According to ML-r²SCAN+rVV10 shifted to the HSE06 gap, AcSI in #129 has a real part of the refractive index at 589 nm with the electric field perpendicular to c of 2.31.

According to ML-r2SCAN meta-GGA, LiHfAl2 in P4/mmm has an interband part of Im ε(ω) at a photon energy of 1.25 eV of 20.3.

According to ML-r²SCAN+rVV10, rubidium erbium sulfide (RbErS₂) in #166 (evaluated at temperature T = 300 K) has a percent of heat-carrying phonon scattering due to four-phonon processes of 10.1.

At the ML-r²SCAN+rVV10 level, a hexagonal NbN(101̄1)/SiO₂(100) [P4₃2₁2] junction shows an interface dipole potential of -1.40 eV.

At the ML-r²SCAN + SOC level, Ca₅N₃F in #224 shows a spin splitting of the valence band of 0.00 meV.

According to ML-r2SCAN meta-GGA, cadmium zinc hafnium sulfide (CdZnHfS₄) in #74 has a phonon free energy F_ph(298 K) of -17 meV per atom.

At the ML-r²SCAN+rVV10 level, V₂Sr₃SeN₅ in #160 shows a Debye-averaged speed of sound of 3.12 km s⁻¹.

According to ML-r2SCAN meta-GGA, BNi2Ga2 in P4/nmm has a reflectivity at the dip of 44.0 %.

At the ML-r2SCAN meta-GGA level, Pt2MnIn in P63/mmc shows a reflectivity at the dip of 44.4 %.

At the ML-r²SCAN+rVV10 level, Ge₀.₀₄Sb₀.₁₃Te₀.₈₃ glass (remark: a learned potential made the glass) shows an average bond length of 2.854 Å.

According to ML-r2SCAN meta-GGA, sodium copper germanide (Na₂CuGe) in #63 has a R(650 nm) of 46.7 %.

At the ML-r²SCAN and HSE06 level, lutetium iron selenide (Lu₂FeSe₄) in #227 shows an ε_ion of 7.2.

According to ML-r2SCAN meta-GGA, Pr₆GeP₂V₃ in #12 has an rms band velocity at the Fermi level of 1.90 ×10⁵ m/s.

At the ML-r2SCAN meta-GGA level, Mg8Sc3Ta2Co2Mo in R3m shows a ħω_p (max) of 2.99 eV.

At the ML-r2SCAN meta-GGA level, intermetallic NbCr₃Ni₁₂ in #123 shows a ρ of 8.78 g/cm3.

According to ML-r2SCAN meta-GGA, intermetallic La₂NiIr₃Sn₄ in #115 has a best-axis ρλ of 12.4 ×10⁻¹⁶ Ω m².

At the ML-r²SCANh level, Ga₇Li₈BO₁₆ in #12 shows a ρ of 4.84 g/cm3.

At the ML-r2SCAN meta-GGA level, lanthanum ruthenium antimonide (LaRuSb) in #189 shows an interband part of Im ε(ω) at a photon energy of 0.75 eV of 20.5.

According to ML-r2SCAN meta-GGA, Bi6RuRh5 in Cmmm has a lowest plasmon excitation energy of 15.6 eV.

According to ML-r2SCAN meta-GGA, Ba₂HgAs₂O₈ in #2 has an estimated lowest direct bandgap of 2.89 eV.

At the ML-r2SCAN meta-GGA level, calcium indium nitride (Ca₈InN₄) in #87 shows an atomic volume of 21.9 A^3/atom.

According to ML-r²SCAN+rVV10, La6OAs5 in C2/m has a product of resistivity and electron mean free path along the least favourable axis of 45.0 ×10⁻¹⁶ Ω m².

At the ML-r²SCAN+rVV10 level, Mg8Hg3ZnS12 in P1 shows a pressure coefficient of the band gap dE_g/dP of 51 meV/GPa.

At the ML-r2SCAN meta-GGA level, Mn₂SrSi₂B in #123 shows an interband part of Im ε(ω) at a photon energy of 2 eV of 15.2.